| crystal | symmetry | method | distance to the next valence band [eV] |
|---|---|---|---|
| SnSr3K2S7 | R3 | ML-r2SCAN+rVV10 | 0.004 |
| Bi3K2RbF12 | R-3m | ML-r2SCAN | 0.302 |
| BiAg2ScS4 | P4/mcc | ML-r2SCAN | 0.238 |
| ordered Cs1.5Na0.5CdH4 | P-3m1 | ML-r2SCAN | 0.184 |
| Na3TbSi3O8(OH)2 | Pnma | ML-r2SCAN | 0.000 |
| LuCsP2O7 | I-43m | ML-r2SCAN | 0.002 |
| LuLi3Br6 | C2 | ML-r2SCAN+rVV10 | 0.016 |
| Ca4AsSe2Cl | I4/mmm | ML-r2SCAN | 0.005 |
| CuSr2F7 | C2/c | ML-r2SCAN | 0.003 |
| K4TaNb3O12 | Pm-3m | ML-r2SCAN | 0.000 |
| In2TlK3O6 | C2/m | ML-r2SCAN | 0.007 |
| Sn6GeF16 | P4/n | ML-r2SCAN+rVV10 | 0.002 |
| (C10H6)(C8H4O2) | P-1 | ML-r2SCAN+rVV10 | 0.237 |
| Sr4SbO13P3 | P2_1/m | ML-r2SCAN | 0.008 |
| Bi7YTl8O16 | P2 | ML-r2SCAN | 0.186 |
| OsSeS | P2_13 | ML-r2SCAN | 0.000 |
| InNaH3 | P2_1/c | ML-r2SCAN | 0.159 |
| K5ZrNb2AlO11 | P-1 | ML-r2SCAN | 0.005 |
| GeH3I | P2_1/c | ML-r2SCAN+rVV10 | 0.004 |
| AcLiTe2 | R-3m | ML-r2SCAN+rVV10 | 0.025 |
| AlCr2Te4Cl | P31m | ML-r2SCAN+rVV10 | 0.021 |
| Sr3Te2S | P-3m1 | ML-r2SCAN+rVV10 | 0.002 |
| ordered K1.75Rb0.25LiIrBr6 | C2/c | ML-r2SCAN+rVV10 | 0.003 |
| C9H8MnO6 | P2_1 | ML-r2SCAN+rVV10 | 0.001 |
| KInS2O8 | R-3 | ML-r2SCAN | 0.000 |
| ordered Na1.5Li1.5As | P2_1/m | ML-r2SCAN | 0.007 |
| SnZnBa2S5 | Cmc2_1 | ML-r2SCAN+rVV10 | 0.010 |
| NaBr | Fm-3m | ML-r2SCAN+rVV10 | 0.000 |
| ZrSn3As2Se10 | P-3 | ML-r2SCAN+rVV10 | 0.266 |
| alpha-uranyl hydroxide | - | ML-r2SCAN+rVV10 | 0.195 |
| Hf2OS3 | P-3m1 | ML-r2SCAN+rVV10 | 0.057 |
| CaRb3Ge2F9 | P-3m1 | ML-r2SCAN+rVV10 | 2.324 |